AlAs(110)/CaO2(001) / ML-r2SCAN+rVV10 with HSE06 band edges / valence offset (film less substrate): 1.23 eV